Task: estimate the ML-HSE06 hybrid DFT result for As1 Hf1 O7 Sb1 (P-4, no. 81).
Answer: predicted electronic band gap 4.4 eV

Task: estimate the ML-HSE06 hybrid DFT result for H3C4N4Cl (P-42_1m, no. 113).
Answer: predicted electronic band gap 4.8 eV

Task: estimate the ML-GW (G₀W₀@r²SCAN) result for Br8 Mg1 Tl2 (C2/m, no. 12).
Answer: predicted electronic band gap 2.9 eV

Task: estimate the ML-HSE06 hybrid DFT result for Al2 Ge1 O7 Si1 (C2/m, no. 12).
Answer: predicted electronic band gap 6.0 eV